Calculated results with some random noise added

Within approximate DFT-HSE06, Al on Zr's site next to Si on Zr's site in monoclinic ZrO2 (space group P21/c) (remark: the host may rearrange around Al_Zr–Si_Zr(+1); the host may rearrange around Al_Zr–Si_Zr(+2)) is found to have a (2+/+) double donor level above the valence band of 0.05 eV.

Within approximate DFT-HSE06, Mg on Hf's site next to Si on Hf's site in monoclinic HfO2 (space group P21/c) is found to have a complex binding energy (positive if bound) for Mg_Hf[2−] + Si_Hf[0] → (Mg_Hf–Si_Hf)[2−] of 0.29 eV.

B on Ga's site next to Li on Ga's site in wurtzite GaN (space group P63mc) was studied in approximate DFT-HSE06, where its (−/2−) double acceptor level above the valence band equals 1.38 eV.

The N-Hf pair (NO–HfAl) in alpha-Al2O3 (space group R-3c, No. 167) was studied in approximate DFT-HSE06 (remark: Hf_Al–N_O(+4) may not be converged), where its (4+/2+) transition level above the valence band equals 0.55 eV.